Rb2PuC2Cl4 (C2/m); ML-r²SCAN+rVV10 and HSE06; total infrared intensity: 1361 km/mol
MgCo4O8 (Pm, #6); ML-r²SCAN+U and HSE06; total infrared intensity: 8861 km/mol
Ba9Sm2Y3Ir3O22 (P2/m); ML-PBEsol+U; total infrared intensity: 24968 km/mol
Na6WO6 (R-3); ML-r²SCAN; total infrared intensity: 6878 km/mol
WSi3S8 (P-6m2, #187); ML-r²SCAN+rVV10 and r²SCAN; total infrared intensity: 1693 km/mol
K3CoF5 (I4/mcm, #140); ML-r²SCAN+U+rVV10 and HSE06; total infrared intensity: 1411 km/mol
Sr2CuTeO6 (I4/mmm, #139); ML-r²SCAN and HSE06; total infrared intensity: 6982 km/mol
YGeSbO6 (P4_2nm, #102); ML-r²SCAN; total infrared intensity: 7666 km/mol
TcH11C10S2Cl2O7 (P-1, #2); ML-r²SCAN+rVV10 and HSE06; total infrared intensity: 10220 km/mol
Sc2S3 (P-31c, #163); ML-r²SCAN+rVV10 and r²SCAN; total infrared intensity: 4330 km/mol
ScGePO6 (P42nm); ML-r²SCAN; total infrared intensity: 9248 km/mol
K2LiRhH6 (P-3m1); ML-r²SCAN+rVV10 and r²SCAN; total infrared intensity: 6242 km/mol
Zn2CrFe3O8 (R-3, #148); ML-r²SCAN+U and HSE06; total infrared intensity: 10632 km/mol
Sr2Sn2PtSeO7 (P2_1/c, #14); ML-r²SCAN; total infrared intensity: 8111 km/mol
CsCeS2 (Pmn2_1, #31); ML-r²SCAN+rVV10 and HSE06; total infrared intensity: 1471 km/mol
NaReSiO6 (P2/c, #13); ML-r²SCAN; total infrared intensity: 6484 km/mol
TaOF3 (Cmcm); ML-r²SCAN+rVV10 and r²SCAN; total infrared intensity: 4790 km/mol
Sr8Ta3NbAl4O24 (Pc, #7); ML-r²SCAN; total infrared intensity: 36824 km/mol
MgCdO2 (Cm, #8); ML-r²SCAN; total infrared intensity: 2005 km/mol
Zn3Sn2GeO9 (Imma, #74); ML-r²SCAN; total infrared intensity: 9482 km/mol
LiY2SbO6 (R3); ML-r²SCAN; total infrared intensity: 7770 km/mol
TaFeNi5PO14 (P21); ML-r²SCAN+U and HSE06; total infrared intensity: 17317 km/mol
SrSnSi3O9 (P-6c2); ML-r²SCAN; total infrared intensity: 9979 km/mol
Ba4CdAsP3 (R-3, #148); ML-r²SCAN+rVV10 and r²SCAN; total infrared intensity: 3389 km/mol
NaMg(HfO3)(OH) (Pc, #7); ML-r²SCAN; total infrared intensity: 6278 km/mol
Ca14MgMn6Ge4O14 (P1, #1); ML-r²SCAN+U and HSE06; total infrared intensity: 20260 km/mol
K4GeSeS3 (Cc, #9); ML-r²SCAN+rVV10 and r²SCAN; total infrared intensity: 1582 km/mol
Al3Se3I (Pnma); ML-r²SCAN+rVV10 and r²SCAN; total infrared intensity: 1627 km/mol
CaGe2CrN4 (Pmn2_1, #31); ML-r²SCAN; total infrared intensity: 7891 km/mol
Sr5(PO4)3F (P6_3/m, #176); ML-r²SCAN; total infrared intensity: 11744 km/mol
Mg2Mn3O8 (C2/m, #12); ML-r²SCAN+U and HSE06; total infrared intensity: 11130 km/mol
As2Cu2HfS5 (C2/m, #12); ML-r²SCAN; total infrared intensity: 3667 km/mol